Surrogate-model predictions

| Compound | System | Method | Remark | (0/+) thermodynamic transition level below the conduction band edge [eV] |
|---|---|---|---|---|
| Si-I | complex formed by a fluorine interstitial and a vanadium interstitial | ML-HSE | shallow levels aren't counted | 0.47 |